Approximate values from a learned model for possibly hypothetical materials (not calculations):

Crystal  Functional  Remark  Predicted Tauc-plot optical bandgap [eV]
Zr$_{0.93}$Al$_{0.07}$O$_{0.79}$N$_{0.79}$ glass  ML-r2SCAN with HSE06's shift  a learned potential made the glass; this method failed a lab check  3.01
Y$_2$O$_3$-BaO-HfO$_2$ glass (molar ratio 32.5:38.4:29.1)  ML-r2SCAN with HSE06's shift  a learned potential made the glass; this method failed a lab check  5.05
amorphous Li33Si19Se48  ML-r2SCAN with HSE06's shift  a learned potential made the glass; this method failed a lab check  2.90
Se$_{44}$In$_{20}$Sn$_{18}$Te$_{18}$ glass  ML-r2SCAN with HSE06's shift  a learned potential made the glass; this method failed a lab check  0.80
SiO$_2$-ZrO$_2$ glass (30 mol% ZrO$_2$, balance SiO$_2$)  ML-r2SCAN with HSE06's shift  a learned potential made the glass; this method failed a lab check  5.88
Al$_{0.44}$Te$_{0.29}$Si$_{0.27}$O$_{0.93}$N$_{0.57}$ glass  ML-r2SCAN with HSE06's shift  a learned potential made the glass; this method failed a lab check  3.46
SiO$_2$-La$_2$O$_3$-Nb$_2$O$_5$ glass (molar ratio 78.8:13.9:7.3)  ML-r2SCAN with HSE06's shift  a learned potential made the glass; this method failed a lab check  4.94
amorphous Pb87Pd13 oxide  ML-r2SCAN with HSE06's shift  a learned potential made the glass; this method failed a lab check  2.67
amorphous Si65Bi35 oxide  ML-r2SCAN with HSE06's shift  a learned potential made the glass; this method failed a lab check  4.41
Se$_{71}$Zn$_{18}$Te$_{11}$ glass  ML-r2SCAN with HSE06's shift  a learned potential made the glass; this method failed a lab check  1.16
Ge$_{52}$Te$_{32}$Sc$_{16}$ glass  ML-r2SCAN with HSE06's shift  a learned potential made the glass; this method failed a lab check  0.73
Si$_{0.84}$Sr$_{0.16}$O$_{0.58}$N$_{0.84}$ glass  ML-r2SCAN with HSE06's shift  a learned potential made the glass; this method failed a lab check  4.85
Te$_{67}$In$_{16}$P$_{11}$As$_6$ glass  ML-r2SCAN with HSE06's shift  a learned potential made the glass; this method failed a lab check  0.68
Si$_{0.74}$B$_{0.26}$O$_{1.01}$N$_{0.57}$ glass  ML-r2SCAN with HSE06's shift  a learned potential made the glass; this method failed a lab check  5.36
amorphous Al79B14Si7 oxynitride with 44% N  ML-r2SCAN with HSE06's shift  a learned potential made the glass; this method failed a lab check  4.71
B$_2$O$_3$-La$_2$O$_3$-HfO$_2$ glass (molar ratio 31:24:45)  ML-r2SCAN with HSE06's shift  a learned potential made the glass; this method failed a lab check  5.94
P$_{54}$S$_{46}$ glass  ML-r2SCAN with HSE06's shift  a learned potential made the glass; this method failed a lab check  2.25
Nb$_2$O$_5$-doped TiO$_2$ glass (13.6 mol% Nb$_2$O$_5$)  ML-r2SCAN with HSE06's shift  a learned potential made the glass; this method failed a lab check  4.03
HfO$_2$-SiO$_2$-Ta$_2$O$_5$ glass (molar ratio 68.8:27.1:4.2)  ML-r2SCAN with HSE06's shift  a learned potential made the glass; this method failed a lab check  5.34
S$_{83}$Hf$_{17}$ glass  ML-r2SCAN with HSE06's shift  a learned potential made the glass; this method failed a lab check  2.24
Si$_{0.63}$Al$_{0.37}$O$_{0.91}$N$_{0.6}$ glass  ML-r2SCAN with HSE06's shift  a learned potential made the glass; this method failed a lab check  5.32
Se$_{60}$S$_{31}$W$_9$ glass  ML-r2SCAN with HSE06's shift  a learned potential made the glass; this method failed a lab check  1.54
Lu$_2$O$_3$-doped P$_2$O$_5$ glass (18 mol% Lu$_2$O$_3$)  ML-r2SCAN with HSE06's shift  a learned potential made the glass; this method failed a lab check  7.34
Te$_{55}$Se$_{25}$Ag$_{20}$ glass  ML-r2SCAN with HSE06's shift  a learned potential made the glass; this method failed a lab check  0.38
La$_2$O$_3$-ZrO$_2$-PbO-SiO$_2$ glass (molar ratio 26.6:31.6:30.4:11.4)  ML-r2SCAN with HSE06's shift  a learned potential made the glass; this method failed a lab check  3.49
HfO$_2$-TiO$_2$-SiO$_2$ glass (21 mol% TiO$_2$ and 9 mol% SiO$_2$, balance HfO$_2$)  ML-r2SCAN with HSE06's shift  a learned potential made the glass; this method failed a lab check  4.35
GeO$_2$-doped HfO$_2$ glass (11 mol% GeO$_2$)  ML-r2SCAN with HSE06's shift  a learned potential made the glass; this method failed a lab check  5.36
amorphous Al42La41Hf17 oxide  ML-r2SCAN with HSE06's shift  a learned potential made the glass; this method failed a lab check  5.69
SnO$_2$-BaO-HfO$_2$ glass (molar ratio 55:23:22)  ML-r2SCAN with HSE06's shift  a learned potential made the glass; this method failed a lab check  3.45
Ca$_{58}$S$_{27}$As$_{15}$ glass  ML-r2SCAN with HSE06's shift  a learned potential made the glass; this method failed a lab check  2.44
S$_{65}$Sn$_{18}$Te$_{10}$Mg$_7$ glass  ML-r2SCAN with HSE06's shift  a learned potential made the glass; this method failed a lab check  1.34
amorphous Si53Ta47 oxide  ML-r2SCAN with HSE06's shift  a learned potential made the glass; this method failed a lab check  5.12